Estimates, from a fitted model

For each compound: ML-estimated bandgap [eV]; ML-estimated melting point [K]; ML-estimated formation energy [eV/atom]; ML-estimated Debye characteristic temperature [K]; ML-estimated highest zone-center phonon frequency [cm⁻¹]
W3KP2O14 | 3.47 1223 -2.3 358 1300
Rb2LiIn3Se6 | 2.38 1083 -1.0 173 320
Mn1.96Cd0.04TeSe | 2.29 1404 -0.66 187 220
Sr2Sn0.2Ge0.8S4 | 2.90 1490 -1.6 256 430
IrCe3O7 | 1.01 2155 -3.0 369 670
Ag6ScP2N3O17 | 3.05 722 -1.1 224 1500
Pb0.68Sr0.32S | 1.73 1386 -1.1 220 230
TbYO3 | 5.41 2466 -3.9 446 620
As2MoO6 (P-1, no. 2) | 2.46 823 -1.6 320 960
Pb2Rh4O9F2 | 0.95 1347 -1.2 309 680
YIO | 4.64 1705 -3.0 223 520
DyS6Tl9 | 1.22 897 -0.63 123 280
Rb2Zn3Se4 | 3.04 1283 -1.1 200 250
CdSiAg2S4 | 2.72 1206 -0.57 230 530
InCd4As4.39Br1.61 | 1.21 1054 -0.37 182 240
SrMnSnSe4 | 1.52 1183 -1.1 194 250